{"compound": "junction between β-YScO₃ and β-Al₀.₂₅In₀.₂₅Ga₁.₅O₃ grown on β-Al₀.₂₅In₀.₂₅Ga₁.₅O₃(−201)", "method": "an ML model of a dielectric-dependent hybrid+SOC", "remark": "this method failed a lab check", "conduction-band offset (β-Al₀.₂₅In₀.₂₅Ga₁.₅O₃ minus β-YScO₃) [eV]": -1.93}
{"compound": "junction between β-(Al₀.₇₅Ga₀.₂₅)₂O₃ and β-(In₀.₁₂₅Ga₀.₈₇₅)₂O₃ grown on β-Ga₂O₃(010)", "method": "an ML model of a dielectric-dependent hybrid+SOC", "remark": "this method failed a lab check", "conduction-band offset (β-In₀.₂₅Ga₁.₇₅O₃ minus β-Al₁.₅Ga₀.₅O₃) [eV]": -1.69}